Estimated by a model fitted to DFT

Within estimated r2SCAN, the +2 state of Mn_C bound to a nearest-neighbour C vacancy in SiC (P63mc) (4H) is found to have a migration barrier of 5.41 eV. Within estimated r2SCAN, the W interstitial in charge state +3 in wurtzite BeO is found to have a diffusion barrier of 2.53 eV. Within ML-estimated r2SCAN, Sb atom at an interstitial site [-1] in quartz-type GeO2 is found to have a migration energy of 1.12 eV. Within surrogate r2SCAN, Fe on interstitial sites [+1] in TiO2 (anatase) is found to have an activation energy for migration of 0.7 eV. Within surrogate HSE06, interstitial Au atoms, q = +1 in monoclinic ZrO2 is found to have an energy barrier for diffusion (excluding formation) of 2.39 eV. Mobile interstitial He in Ir (Fm-3m) (fcc) was studied in ML-estimated r2SCAN, where its diffusion barrier equals 0.39 eV. The -3 state of B_Ga–V_Ga pair in GaP (zinc-blende) was studied in surrogate r2SCAN, where its hopping barrier for long-range diffusion equals 2.34 eV. Mobile interstitial Si with charge 0 in rhombohedral LiTaO3 was studied in ML-predicted HSE06, where its diffusion barrier equals 0.98 eV. Within ML-r2SCAN, the Ru interstitial [0] in BN (hexagonal) is found to have a long-range migration barrier of 0.34 eV. Migration of the vanadium interstitial in rhombohedral LaAlO3 (+5 charge state) was studied in estimated HSE06, where its migration barrier equals 2.48 eV. Within surrogate HSE06, vanadium interstitial migration in Sc2O3 (scandium(III) oxide) (No. 206) (bixbyite, q=+2) is found to have a migration barrier of 2.24 eV. Within ML-predicted r2SCAN, migration of interstitial iron in SnO2 (P42/mnm) (rutile, charge +3) is found to have a hopping barrier for long-range diffusion of 0.55 eV. Pt on Si moving with a neighbouring V_Si in fluorite-type CoSi2 was studied in ML-r2SCAN, where its migration barrier equals 2.02 eV. S_i in the +2 charge state in YF3 (orthorhombic) was studied in ML-estimated HSE06, where its energy barrier for diffusion (excluding formation) equals 1.37 eV. The Cd_Ti-V_Ti pair in TiSi2 (Fddd) (C54) was studied in surrogate r2SCAN, where its migration barrier equals 4.01 eV. Within ML-estimated r2SCAN, diffusing Cl interstitials carrying total charge -1 in rock-salt MgO is found to have an energy barrier for diffusion (excluding formation) of 1.46 eV. Cr_int, q = +3 in SiGe, ordered as zinc blende (the real alloy is random) was studied in surrogate HSE06, where its long-range migration barrier equals 1.21 eV. W on interstitial sites in the +6 charge state in litharge-type SnO was studied in surrogate HSE06, where its long-range migration barrier equals 1.72 eV. Within surrogate HSE06, migration of interstitial As in GaN (P63mc) (wurtzite, charge +1) is found to have a hopping barrier for long-range diffusion of 1.21 eV. Ga migration by the interstitial mechanism in AlAs (F-43m) (zinc-blende, charge -1) was studied in ML-estimated r2SCAN, where its kinetic barrier to long-range diffusion equals 1.12 eV. Within estimated HSE06, interstitial vanadium diffusion in gallium antimonide (GaSb) (q=+1) is found to have a migration barrier of 0.87 eV. Substitutional Ta on the Zn sublattice diffusing with a Zn vacancy [+1] in zinc-blende ZnTe was studied in estimated r2SCAN, where its rate-limiting migration barrier equals 1.58 eV. Within ML-estimated DFT (r2SCAN), vacancy-mediated vanadium diffusion on the Cu sublattice in Cu is found to have a migration barrier of 0.77 eV. Mobile interstitial Mn with charge +3 in cuprite Cu2O was studied in surrogate r2SCAN, where its migration enthalpy equals 0.62 eV. The +3 state of interstitially diffusing Pt in ZnO (wurtzite) was studied in ML-predicted r2SCAN, where its hopping barrier for long-range diffusion equals 1.16 eV. Cobalt migration by the interstitial mechanism in Si2N2O (Cmc21) (orthorhombic, charge +2) was studied in estimated r2SCAN, where its activation energy for migration equals 0.47 eV. The interstitial Mn atom carrying total charge +1 in InGaAs2 (P-4m2) (ordered zinc-blende) was studied in estimated r2SCAN, where its migration barrier equals 0.44 eV. N(O) diffusing via V(O) carrying total charge +1 in HfO2 (P21/c) (monoclinic) was studied in surrogate r2SCAN, where its activation energy for migration equals 2.26 eV. Within ML-predicted r2SCAN, the Te_O-V_O pair in charge state -2 in Al2O3 (C2/m) (θ-phase) is found to have a migration barrier of 4.66 eV. Within surrogate r2SCAN, mobile interstitial Ru carrying total charge 0 in AlN (wurtzite) is found to have a migration barrier of 1.41 eV. Al atom at an interstitial site in the 0 charge state in SiO2 (α-quartz) was studied in ML-estimated r2SCAN, where its migration energy equals 1.12 eV. Within ML-predicted HSE06, Ta atom at an interstitial site with charge +2 in Ge (diamond-cubic) is found to have a hopping barrier for long-range diffusion of 1.61 eV.